Estimates for ideal, clean interfaces

compound; functional; remark; work of separation [J/m^2]
rhombohedral LiCoO2(0001) on rhombohedral NaNO3(0001); ML-predicted r²SCAN+rVV10; -; 0.53
fcc Cu(111) on CsCl-type ThTe(111); ML-predicted r²SCAN+rVV10; -; 2.42
ilmenite-type CaSnO3(10-14) on orthorhombic LaFeO3(100); ML-predicted r²SCAN+rVV10; -; 1.73
hexagonal GaS(0001) on orthorhombic Ag2SeO4(001); ML-predicted r²SCAN+rVV10; -; 0.36
fcc Rh(100) on tetragonal Ni2B(101); ML-predicted r²SCAN+rVV10; -; 4.62
Cmcm ZrSi2(001) on R-3 ZnSnF6(01-12); ML-predicted r²SCAN+rVV10; this method failed a lab check: work of separation; 0.9
cubic ZnS(100) on orthorhombic SrBi2Ta2O9(100); ML-predicted r²SCAN+rVV10; -; 1.54
Chevrel-phase Mo3Te4(10-11) on orthorhombic Mo2C(010); ML-predicted r²SCAN+rVV10; -; 2.28
rhombohedral TlErS2(0001) on tetragonal ThOTe(001); ML-predicted r²SCAN+rVV10; -; 0.19
P6/mmm NdGa2(0001) on P4mm BaTiO3(110); ML-predicted r²SCAN+rVV10; this method failed a lab check: work of separation; 1.82
P4/nmm BiOF(001) on R-3c LaAlO3(01-12); ML-predicted r²SCAN+rVV10; -; 0.87
cubic ZrO2(111) on rhombohedral LaAlO3(0001); ML-predicted r²SCAN+rVV10; -; 1.01
ZrSi2-type HfGe2(010) on hexagonal Be(0001); ML-predicted r²SCAN+rVV10; -; 2.77
hexagonal C(0001) on hexagonal LaGa2(0001); ML-predicted r²SCAN+rVV10; -; 1.46
Nb(110)/CrB-structured YSi(111); ML-predicted r²SCAN+rVV10; this method has passed no lab check, and failed one on pairs that react; 2.91
orthorhombic Ir3Si4(100) on orthorhombic IrGe(011); ML-predicted r²SCAN+rVV10; -; 3.76
Pb(001)/β-NaFeO2-structured MgSiN2(100); ML-predicted r²SCAN+rVV10; this method failed its lab check; 0.86
orthorhombic Ti3B4(001) on orthorhombic FeAl6(100); ML-predicted r²SCAN+rVV10; -; 3.18
tetragonal MoO2(101) on hexagonal LiO(11-20); ML-predicted r²SCAN+rVV10; this method failed a lab check: work of separation; 1.89
fluorite CaF2(110) on rhombohedral NdAlO3(10-11); ML-predicted r²SCAN+rVV10; -; 1.14
tetragonal MoO2(001) on tetragonal K2UO4(001); ML-predicted r²SCAN+rVV10; this method failed a lab check: work of separation; 0.76
cubic Fe(110) on orthorhombic SrV2O6(100); ML-predicted r²SCAN+rVV10; this method failed a lab check: work of separation; 0.85
Ga(010)/rock salt-structured ZrC(110); ML-predicted r²SCAN+rVV10; this method has passed no lab check, and failed one on pairs that react; 3.39
orthorhombic Nb3B4(001) on C15 MgCu2(100); ML-predicted r²SCAN+rVV10; -; 3.44
P63/mmc AuSn(0001) on Pm-3m TmTl(111); ML-predicted r²SCAN+rVV10; -; 2.75
half-Heusler VFeSb(110) on tetragonal BaHfN2(001); ML-predicted r²SCAN+rVV10; -; 0.83
Fm-3m Pb(100) on P63/m Nb3Te4(10-10); ML-predicted r²SCAN+rVV10; -; 1.03
hexagonal ScB2(10-11) on cubic Cu3VS4(110); ML-predicted r²SCAN+rVV10; this method failed a lab check: work of separation; 1.92
rhombohedral SrZrN2(10-14) on cubic SrF2(110); ML-predicted r²SCAN+rVV10; -; 0.55
hexagonal Ti2AlC(0001) on orthorhombic SrBi2Ta2O9(110); ML-predicted r²SCAN+rVV10; this method failed a lab check: work of separation; 4.15
pyrite-type CuS2(110) on hexagonal Hf5Ge3(10-11); ML-predicted r²SCAN+rVV10; -; 3.92
cementite-type Cr3C(011) on cubic SrPd2(100); ML-predicted r²SCAN+rVV10; -; 2.95